{"compound": "junction between KTa0.5Nb0.5O3 and lanthanum gallate on Ba0.5Pb0.5TiO3(001)", "method": "an ML model of a dielectric-dependent hybrid + SOC", "remark": "this method failed a lab check", "valence-band offset (KTa0.5Nb0.5O3 minus LaGaO3) [eV]": 0.01}
{"compound": "amorphous 51.9PbO-25.2Bi2O3-23Nb2O5 (mol%)", "method": "ML-r2SCAN+rVV10", "remark": "a learned potential made the glass", "formation energy E_f [eV per atom]": -1.96}